Formula; Space group; System; Theory; Remark; Result
tetragonal NdTaGe₅O₁₀; I-4m2; -; ML-r2SCAN; -; high-frequency dielectric constant ε∞ 4.48
triclinic SrHf(BO₃)₂; P1; -; ML-r2SCAN; -; hole effective mass 3.4 m_e
monoclinic LiCa₃YCd₃SeS₇; Cm; -; ML-r2SCAN; -; high-frequency dielectric constant ε∞ (r2SCAN) 5.19
Tl(0001) on LaAlO3(10−10) (rhombohedral perovskite structure); -; -; ML-r²SCAN+rVV10 with HSE06 band edges; -; n-type Schottky barrier 1.44 eV
KLiB6O10; Cm; (130) surface, from the bulk band edges; ML-r2SCAN; -; IP 7.54 eV
K4ZnBi2; C2221; Bi vacancy, in the growth that favours it most; ML-r²SCAN+rVV10 with HSE06 band edges; further charges may be stable; formation energy with the Fermi level at midgap 1.00 eV
amorphous Ga76Al24 oxide; -; -; an ML model of a learned potential; -; ρ_mass 4.00 g/cm^3
orthorhombic Sc₂Co₂In; Cmmm; -; ML-r²SCAN+rVV10; -; K0 95 GPa